crystal  symmetry  method  remark  ω_max(Γ) [cm^-1]
MoLa2O6  No. 139  ML-HSE06  without LO-TO splitting  935
Mg3Sc13  No. 38  ML-r²SCAN  without LO-TO splitting  263